Surrogate-model predictions

crystal & functional & remark & work of separation [J m-2] \\
\hline
Hf$_{2}$Te(100) (C2/m) on Sr(0001) (P6$_{3}$/mmc) & ML-predicted r²SCAN+rVV10 & - & 1.2 \\
PtAl(100) (P2$_{1}$3) on LiTa$_{3}$O$_{8}$(110) (C2/c) & ML-predicted r²SCAN+rVV10 & this method failed a lab check: work of separation & 0.9 \\
P63/mmc Hf2S(0001) on Pm-3m BaSnO3(110) & ML-predicted r²SCAN+rVV10 & this method failed a lab check: work of separation & 4.5 \\
ScRh$_{3}$(100) (Pm$\bar{3}$m) on ScGe$_{2}$(010) (Cmcm) & ML-predicted r²SCAN+rVV10 & - & 5.1 \\
Li(110)/SnO$_{2}$(110) & ML-predicted r²SCAN+rVV10 & this method failed a lab check: a work of adhesion's change between two substrates & 2.7 \\
P4/mmm MnIr(101) on I41md NbAs(101) & ML-predicted r²SCAN+rVV10 & - & 3.2 \\
Cu$_{3}$TaTe$_{4}$(100) (P$\bar{4}$3m) on SiSe$_{2}$(110) (Ibam) & ML-predicted r²SCAN+rVV10 & - & 0.3 \\
ZnSb$_{2}$O$_{6}$(100) (P4$_{2}$/mnm) on ScPtSb(110) (F$\bar{4}$3m) & ML-predicted r²SCAN+rVV10 & - & 2.7 \\
Fm-3m ScAs(100) on I4/mcm Ir3Si(110) & ML-predicted r²SCAN+rVV10 & - & 3.7 \\
GaSb(110) (F$\bar{4}$3m) on Lu$_{2}$WO$_{6}$(001) (P2/c) & ML-predicted r²SCAN+rVV10 & - & 0.7 \\
Pt(111) (Fm$\bar{3}$m) on BaHI(001) (P4/nmm) & ML-predicted r²SCAN+rVV10 & this method failed a lab check: work of separation & 0.8 \\
Pd(110) (Fm$\bar{3}$m) on CuSe$_{2}$(001) (Pnnm) & ML-predicted r²SCAN+rVV10 & - & 2.5 \\